ML estimates for materials that may not exist (not simulated directly):

formula  space group  case  functional  migration energy [eV]
SrCa2Au3  Cmmm  Au migration by the interstitial mechanism, path: the easiest  ML-r2SCAN on a learned potential's paths  0.23
ordered MgTe0.25Se0.75  Fdd2, #43  selenium vacancy diffusion, ion charge: -2, path: the easiest  ML-r2SCAN on a learned potential's paths  1.23
BaPb2F6  Pnma, #62  diffusion of interstitial fluorine, ion charge: -1, path: the easiest  ML-r2SCAN on a learned potential's paths  0.28
Li3Be3AlB2P6  P1  Li migration by the interstitial mechanism, charge: 2, path: the easiest  ML-r2SCAN on a learned potential's paths  0.42
ScSbO3  C2/c, #15  oxygen vacancy diffusion, ion charge: -2, path: the easiest  ML-r2SCAN on a learned potential's paths  0.65
CaY2Se2S2  Pnma, #62  diffusion of interstitial sulfur, path: the easiest  ML-HSE06 on a learned potential's paths  0.56
CoGe7  P-1  Co migration by the vacancy mechanism, path: the easiest  ML-r2SCAN on a learned potential's paths  2.00
Al2NbO5  P21/c, #14  niobium vacancy diffusion, ion charge: 2, path: the easiest  ML-r2SCAN on a learned potential's paths  2.86
palladium diantimonide (PdSb2)  P-3m1, #164  antimony vacancy diffusion, path: the easiest  ML-r2SCAN+rVV10 on a learned potential's paths  0.74
MnFeCoSb  F-43m, #216  diffusion of interstitial manganese, path: the easiest  ML-r2SCAN+rVV10 on a learned potential's paths  0.64
MgInSbS  R3m, #160  diffusion of interstitial magnesium, ion charge: 2, path: the easiest  ML-r2SCAN+rVV10 on a learned potential's paths  0.67
ordered Ti0.5Zr0.5O2  P21, #4  oxygen vacancy diffusion, ion charge: -2, path: the easiest  ML-HSE06 on a learned potential's paths  0.65
AgBi2MoP2  P2/m, #10  silver vacancy diffusion, path: the easiest  ML-r2SCAN on a learned potential's paths  0.58
Mn2PtN  Pmmn, #59  nitrogen vacancy diffusion, path: the easiest  ML-r2SCAN on a learned potential's paths  1.94
CsLaSiO4  P212121, #19  lanthanum vacancy diffusion, ion charge: 2, path: the easiest  ML-r2SCAN on a learned potential's paths  2.40
LuVBi2  P-31c  Bi migration by the vacancy mechanism, charge: -3, path: the easiest  ML-r2SCAN+rVV10 on a learned potential's paths  1.33